Estimates from a network trained on simulations for known or invented materials

At the ML-r²SCAN level, MgTe$_{2}$O$_{5}$ (P4$_{2}$/nbc) (300 K) shows a frequency below which heat is carried (50%) of 43.5 cm-1.
According to ML-r²SCAN, MgMn2O5 (Pbam) (at 300 K) has a frequency below which heat is carried (50%) of 99 cm-1.
According to ML-r²SCAN+rVV10, KGaS3 (P21/c) (at 300 K) has a frequency below which heat is carried (50%) of 32.8 cm-1.
At the ML-r²SCAN level, Na2Ag2GeO4 (Fddd) (at 300 K) shows a frequency below which heat is carried (50%) of 40.8 cm-1.
According to ML-r²SCAN+rVV10, Ag9GaSe6 (P213) (at 300 K) has a frequency below which heat is carried (50%) of 19.0 cm-1.
At the ML-r²SCAN+U level, Be$_{2}$Ga$_{2}$AgAsPt$_{2}$O$_{12}$ (R$\bar{3}$) (300 K) shows a frequency below which heat is carried (50%) of 59.9 cm-1.
According to ML-r²SCAN+rVV10, KDySe$_{2}$ (R$\bar{3}$m) (300 K) has a frequency below which heat is carried (50%) of 60.2 cm-1.
According to ML-r²SCAN, RhTmSe (P2$_{1}$3) (300 K) has a frequency below which heat is carried (50%) of 43.5 cm-1.
According to ML-r²SCAN+U, Y$_{2}$MnTeO$_{6}$ (R3) (300 K) has a frequency below which heat is carried (50%) of 52.3 cm-1.
At the ML-r²SCAN level, NaFrGa$_{2}$O$_{4}$ (P$\bar{6}$m2) (300 K) shows a frequency below which heat is carried (50%) of 69.7 cm-1.
At the ML-r²SCAN level, Na2HgGeSe4 (I-4) (at 300 K) shows a frequency below which heat is carried (50%) of 23.2 cm-1.
At the ML-r²SCAN level, TbPS$_{4}$ (I4$_{1}$/acd) (300 K) shows a frequency below which heat is carried (50%) of 30.1 cm-1.
At the ML-r²SCAN level, Sr2LaScO5 (P21212) (at 300 K) shows a frequency below which heat is carried (50%) of 52.4 cm-1.
According to ML-r²SCAN, Tb$_{4}$Zr$_{3}$O$_{12}$ (P1) (300 K) has a frequency below which heat is carried (50%) of 50.2 cm-1.
According to ML-r²SCAN+U, CaLaNiGaO6 (Pc) (at 300 K) has a frequency below which heat is carried (50%) of 62.2 cm-1.
At the ML-r²SCAN level, MgLa$_{4}$Si$_{3}$O$_{13}$ (P6$_{3}$) (300 K) shows a frequency below which heat is carried (50%) of 48.9 cm-1.